At the ML-r2SCAN+rVV10 level, glassy B0.27C0.73:H (11 at.% H, ρ = 2.823 g/cm³) (remark: a learned potential made the glass) shows a per-atom formation energy of 0.48 eV per atom.
According to ML-r2SCAN, ZnInO4 [Pnc2] has an estimated VBM–CBM gap of 0.84 eV.
According to ML-r2SCAN+rVV10, La(001) on CaWO4(112) (scheelite structure) (remark: this method failed a lab check) has an ideal work of separation (W_sep) of 1.59 J/m2.
At the ML-r2SCAN level, the (111) cubic double perovskite Sr2AlSbO6 surface (from the bulk band edges) shows an ionization potential of 4.63 eV.
According to an ML model of a dielectric-dependent hybrid+SOC, the β-AlGaO3/β-(Al0.75Ga0.25)2O3 heterojunction on a (010) β-Ga2O3 substrate (remark: this method failed a lab check) has a conduction band step from the first layer to the second layer of 0.38 eV.
At the ML-r2SCAN level, Fr5Mo4ScO16 [P-1] shows a rigidity modulus of 10.4 GPa.
According to ML-r2SCAN, NiNb2N4 [C2/c] has a high-frequency dielectric constant ε_∞ of 13.6.
According to ML-r2SCAN+U and HSE06, VAs2O7 [Fdd2] has a high-frequency dielectric constant ε_∞ of 3.02.
According to ML-r2SCAN+rVV10, Pbcm PbO(100) on Fm-3m ZrC(100) (remark: this method failed a lab check) has a separation work of 0.48 J/m2.
At the ML-HSE06 level, glassy Si35Mg3O39.6N22.3 (remark: a learned potential made the glass) shows an estimated electronic band gap taking tail states into account of 4.55 eV.
At the ML-r2SCAN+rVV10 level, SnF3(100) on top of Ge(111), coincidence cell 3 (remark: this method failed a lab check) shows a separation work of 0.63 J/m2.
According to ML-DD-RSH-CAM, Vac_Sb in cesium antimonide (Cs3Sb) [Fm-3m] (remark: further charges may be stable) has a donor level (+1/0) above E_v of 1.68 eV.